Calculated results with some random noise added

approximate hybrid DFT (HSE06) gives the O–Cl complex (O_Se–Cl_Se) in 2H-WSe2 an Eb (positive if bound) for Cl_Se[+1] + O_Se[0] → (Cl_Se-O_Se)[+1] of 0.29 eV.
approximate hybrid DFT (HSE06) gives N on O's site next to a vacancy of O in ZrSiO4 (I41/amd) (remark: N_O–v_O(+4) may not be converged) an Eb (positive if bound) for N_O[+2] + Vac_O[+2] → (N_O-Vac_O)[+4] of -1.18 eV.
approximate hybrid DFT (HSE06) gives the vacancy–As complex (Vac_Si–As_Si) in 4H-SiC (remark: As_Si–v_Si(0) can rearrange into a lower defect; As_Si–v_Si can rearrange into a lower defect; v_Si can rearrange into a lower defect) an Eb (positive if bound) for neutral defects of 2.52 eV.
approximate hybrid DFT (HSE06) gives the Hf–Hf complex (Hf_Ge–Hf_Ge) in alpha-quartz GeO2 (P3121) an Eb (positive if bound) for Fermi level at the host's own trapped hole's level of -0.04 eV.
approximate hybrid DFT (HSE06) predicts that the H–Sn complex (H_i–Sn_In) in c-In2O3 has an Eb (positive if bound) for Sn_In[+1] + H_i[+1] → (Sn_In-H_i)[+2] of -0.14 eV.
approximate hybrid DFT (HSE06) gives Al on Si's site next to Hf on Si's site in α-quartz SiO2 (P3221) an Eb (positive if bound) for Fermi level at the conduction band minimum of -0.11 eV.
approximate hybrid DFT (HSE06) gives C on As's site next to a vacancy of Ga in zinc-blende GaAs (F-43m) (remark: C_As–v_Ga can rearrange into a lower defect; v_Ga can rearrange into a lower defect) an Eb (positive if bound) for C_As[−1] + Vac_Ga[0] → (C_As-Vac_Ga)[−1] of -0.18 eV.
approximate hybrid DFT (HSE06) predicts that the H–As complex (H_i–As_N) in GaN has an Eb (positive if bound) for Fermi level at the conduction band minimum of 0.37 eV.
approximate hybrid DFT (HSE06) gives the Ga–Ga complex (Ga_Hf–Ga_Hf) in HfZrO4 (Pc) (ordered alloy structure) (remark: the host may rearrange around Ga_Hf–Ga_Hf(0)) an Eb (positive if bound) for neutral defects of 1.22 eV.
approximate hybrid DFT (HSE06) gives Al on Si's site next to Al on Si's site in beta-Si3N4 (P63/m) an Eb (positive if bound) for Fermi level at the conduction band minimum of -0.92 eV.
approximate hybrid DFT (HSE06) gives the C–Sn complex (C_i–Sn_Si) in Si an Eb (positive if bound) for neutral defects of 0.72 eV.
approximate hybrid DFT (HSE06) gives the Sb–Sb complex (Sb_Ge–Sb_Ge) in Ge an Eb (positive if bound) for Sb_Ge[+1] + Sb_Ge[+1] → (Sb_Ge-Sb_Ge)[+2] of -0.07 eV.
approximate hybrid DFT (HSE06) predicts that Ge on C's site next to N on C's site in C (Fd-3m) has an Eb (positive if bound) for Ge_C[0] + N_C[+1] → (Ge_C-N_C)[+1] of 1.1 eV.
approximate hybrid DFT (HSE06) predicts that the Zn–Hf complex (Zn_Ga–Hf_Ga) in beta-Ga2O3 has an Eb (positive if bound) for neutral defects of 3.81 eV.
approximate hybrid DFT (HSE06) predicts that the P–B complex (P_Si–B_Si) in hafnon (HfSiO4) has an Eb (positive if bound) for B_Si[−1] + P_Si[+1] → (B_Si-P_Si)[0] of 0.1 eV.
approximate hybrid DFT (HSE06) predicts that the Nb–Al complex (Nb_Hf–Al_Hf) in monoclinic HfO2 (P21/c) has an Eb (positive if bound) for Fermi level at the conduction band minimum of 0.3 eV.